Estimates from a network trained on simulations (not simulated directly)

formula & space group & case & method & remark & result \\
\hline
rhombohedral LaLuO$_{3}$ & R3c, No. 161 & - & ML-r²SCAN & - & bulk modulus 135 GPa \\
a-CaO-Bi$_{2}$O$_{3}$-TeO$_{2}$ (14.9 mol% TeO$_{2}$ and 14.3 mol% Bi$_{2}$O$_{3}$, balance CaO) & - & - & ML-r²SCAN+rVV10 & a learned potential made the glass & density 5.09 g/cm³ \\
P-31m Ta2N(0001) on Fm-3m NaF(100), fit 2 & - & - & ML-r²SCAN+rVV10 with HSE06 band edges & this method failed a lab check & electron barrier 1.89 eV \\
a-HfO$_{2}$-TiO$_{2}$-Sc$_{2}$O$_{3}$ (43.5 mol% TiO$_{2}$ and 8.7 mol% Sc$_{2}$O$_{3}$, balance HfO$_{2}$) & - & - & ML-r²SCAN with HSE06's shift & a learned potential made the glass; this method failed a lab check & predicted Tauc gap 4.28 eV \\
a-Ge$_{27}$Se$_{14}$Si$_{6}$Te$_{53}$ & - & - & an ML model of a learned potential & - & density 4.88 g/cm³ \\
a-Si$_{0.67}$Ta$_{0.2}$Y$_{0.13}$O$_{x}$N$_{y}$ (N/(N+O) = 0.29) & - & - & ML-r²SCAN & a learned potential made the glass & formation energy -2.40 eV/atom \\
Hf(0001) on TiO2-ended BaTiO3(001) (cubic perovskite structure) & - & - & ML-r²SCAN+rVV10 & this method failed a lab check & work of separation 3.31 J/m² \\
tetragonal Y$_{2}$PdAs$_{4}$ & P$\bar{4}$m2, No. 115 & - & ML-r²SCAN+rVV10 & - & predicted band gap 0.00 eV \\
AlSi gate on a-ZrO$_{2}$ & - & - & ML-r²SCAN & a learned potential made the glass; this method failed a lab check & effective work function 3.66 eV \\
Zn & P63/mmc & dilute Se solute & ML-r²SCAN & - & heat of solution from its element 0.68 eV \\
triclinic Na$_{3}$AsO$_{4}$·8H$_{2}$O & P1, No. 1 & - & ML-r²SCAN+rVV10 & - & hole mass 29.4 m_e \\
monoclinic SrV$_{2}$O$_{6}$ & C2/m, No. 12 & - & ML-r²SCANh & - & static dielectric constant 10.1 \\
La4GaTeSe2 & P2/m & - & ML-r²SCAN+rVV10 & - & plasma frequency 2.81 eV \\
amorphous Te55Y38Co7 oxide & - & - & ML-r²SCAN & a learned potential made the glass & static dielectric constant 16.5 \\
triclinic Li$_{3}$Ta$_{3}$Cr$_{4}$Ag$_{6}$Se$_{16}$S$_{2}$ & P$\bar{1}$, No. 2 & - & ML-HSE06 & - & predicted band gap 1.36 eV \\
rhombohedral TiTa$_{2}$N & R$\bar{3}$, No. 148 & - & ML-r²SCAN+rVV10 & - & formation energy -0.94 eV/atom \\
rhombohedral Tl$_{4}$AsP$_{3}$S$_{12}$ & R3, No. 146 & - & ML-evGW0 & - & predicted band gap 2.81 eV \\
cubic Te$_{8}$As$_{7}$P & F$\bar{4}$3m, No. 216 & - & ML-r²SCAN & - & static dielectric constant 83 \\
monoclinic SrSn$_{5}$As$_{4}$(111) & P2/m, No. 10 & - & ML-r²SCAN & - & surface energy 0.36 J/m2 \\
orthorhombic Ca$_{4}$Cu$_{3}$Ni$_{9}$Ge$_{10}$ & Cmcm, No. 63 & - & ML-r²SCAN & - & shear modulus 51 GPa \\
MgSe/In$_{0.5625}$Ga$_{0.4375}$As$_{0.625}$P$_{0.375}$ on a (110) Ge substrate & - & - & ML-HSE06 + SOC & this method failed a lab check & hole barrier from the first layer into the second -1.78 eV \\
interface between MnNi$_{3}$ and Si(111) & - & - & ML-r²SCAN & - & interface energy 0.11 J/m² \\
trigonal CdPbO$_{2}$ & P$\bar{3}$c1, No. 165 & - & ML-r²SCAN+U and HSE06 & - & electronic permittivity 5.31 \\
tetragonal MnBe$_{2}$Fe$_{3}$N$_{5}$(100) & P$\bar{4}$m2, No. 115 & - & ML-r²SCAN & - & work function 4.25 eV \\